ML-r²SCAN+rVV10 with HSE06 band edges gives the K vacancy in K2Re3S6 (potassium rhenium sulfide) in C2/c (remark: further charges may be stable) a transition level above valence band (0/-1) of 0.17 eV.
ML-HSE06 gives a Li dopant on a Mg site in Mg3 Se2 Te1 in Cc (remark: further charges may be stable) a transition level above valence band (0/-1) of 0.78 eV.
ML-HSE06 predicts that interstitial F in BaTa2F12 (barium tantalum fluoride) in P-1 (remark: further charges may be stable) has a transition level above valence band (0/-1) of 2.67 eV.
ML-r²SCAN with HSE06 band edges gives a Li dopant on a Zn site in HgZn2S3 (mercury zinc sulfide) in Fdd2 (remark: further charges may be stable) a transition level above valence band (0/-1) of 0.10 eV.